melt-quenched amorphous Co34Ni18Zr48 by ML-r2SCAN (remark: a learned potential made the glass; the modulus is about 15% above a fully relaxed glass's) -> E-modulus 91 GPa